Estimates, from a fitted model

For each compound: ML-estimated coefficient of linear thermal expansion [10⁻⁶/K]; ML-estimated heat of formation [eV per atom]; ML-estimated thermal conductivity [W/(m K)]; ML-estimated Debye temperature [K]
SrPr2CdS5 = 14 -2.02 1.01 270
NiSiO3 (nickel metasilicate) = 10 -2.38 7.1 660
MgAg0.855Cu0.095Sb = 20 -0.28 3.06 220
Ti3BrCN = 11 -1.41 14.6 520
Nb0.09Pt0.91 = 9 -0.22 29.9 250
Al2Mg3Si3S12 = 10 -1.26 1.66 410
Ca3Br2O2 = 19 -2.98 2.99 310
N2Ni3 = 12 0.03 28.5 460
Cr2GeO4 = 8 -2.06 3.61 500
Ba1.98Sr0.02MoO5 = 13 -2.80 1.54 310
PdCuFeCr = 14 -0.04 22.0 350
KBaCrHO5 = 22 -2.16 1.42 280
Cu0.3Cd0.7 = 23 -0.03 88 240
LiY3CrFeO8 = 11 -3.04 2.77 510
Nd4Te3PbO8 = 12 -2.58 1.30 280
Pt2Nd2O5 (P42/m, no. 84) = 9 -2.34 3.79 340
AlLa3O6 = 9 -3.72 2.98 400
SmGaGe (P63/mmc) = 14 -0.73 3.60 340
Nb0.72Zr0.28 = 7.9 -0.05 16.8 220
Hf3TiO8 = 7.0 -3.65 3.18 470
Lu0.94Ho0.06B2 = 7.8 -0.87 47.9 600
Ir0.86Re0.14 = 6.0 -0.09 97 420
Cr3Sn = 13 0.03 6.4 400
Pd0.9Fe0.1 = 13 -0.08 49.0 290
WBa2O3Cl4 = 19 -2.58 1.07 210
BiTi2NaSe6 = 17 -0.96 0.67 200
LaCr0.98Mg0.02O3 = 9 -3.19 4.93 530
CdPr2Se4 = 10 -1.72 1.30 200
TaFePtO6 = 4.8 -1.86 7.5 440
MgGeS3 = 11 -0.97 2.36 330
KGaS2 (potassium thiogallate) = 20 -1.26 2.77 250
Al2B4S9 = 13 -0.76 3.96 330